Estimates from a network trained on simulations:

Within ML-r2SCAN+rVV10, Cs2AgCu2Br6 (C2/m) is found to have a formation energy of -1.0 eV atom⁻¹. Within ML-DFT-r2SCAN, an Au3Tl/SiO2 stack (remark: a learned potential made the glass) is found to have an ideal work of separation with unrelaxed surfaces of 0.1 J/m^2. the triclinic CaFe2(V2O7)2(0 0 1) surface (P-1) (from the bulk band edges) was studied in ML-DFT-HSE06, where its valence band maximum below the vacuum level equals 8.4 eV. orthorhombic AuPbSe (Pnma) was studied in ML-r2SCAN+rVV10, where its estimated electronic band gap equals 0.0 eV. Within ML-DFT-r2SCAN, cadmium in aluminum at 550 K is found to have a segregation free energy at grain boundaries (ΔF_seg) of -0.4 eV. monoclinic GaGe3N5 (P2/m) was studied in ML-DFT-r2SCAN, where its ε_∞ (r2SCAN) equals 5.2. Cr on Cu's site in CuGaO2 (R-3m) was studied in ML-r2SCAN with HSE06 band edges (remark: further charges may be stable), where its acceptor ionization energy (0/-) equals 2.6 eV. Within ML-DFT-r2SCAN, tetragonal La4Ga12Co3CuPd3 (P4mm) is found to have a formation energy of -0.6 eV atom⁻¹. trigonal YMnAsO6 (P312) was studied in ML-r2SCAN, quasi-harmonic to first order, where its mean linear thermal expansion coefficient at 300 K from r2SCAN equals 5 ×10⁻⁶ K⁻¹. orthorhombic RuGaP (Aea2) was studied in ML-DFT-r2SCAN, where its compression modulus equals 174 GPa. Within ML-DFT-r2SCAN, the (210) surface of Zn2SiSe4 (Pnma) (from the bulk band edges) is found to have a valence band maximum below the vacuum level of 6.2 eV. Within ML-DFT-r2SCAN, tetragonal SrLaAlO4 (I4mm) is found to have a static k value of 20.